Machine-learning estimates, not calculations

At the ML-predicted r2SCAN+rVV10 level, a Pm$\bar{3}$m MgAg(110)/I4/mmm In(101) junction shows a W$_{sep}$ of 1.4 J/m2.
According to ML-predicted r2SCAN+rVV10, a Fm$\bar{3}$m Au(111)/P$\bar{6}$m2 ZrTe(10$\bar{1}$0) junction has a W$_{sep}$ of 0.9 J/m2.
According to ML-predicted r2SCAN+rVV10, a P6$_{3}$/mmc Ti$_{2}$GaC(10$\bar{1}$0)/P4$_{2}$/mnm ZnF$_{2}$(110) junction (remark: this method failed a lab check: work of separation) has a W$_{sep}$ of 1.4 J/m2.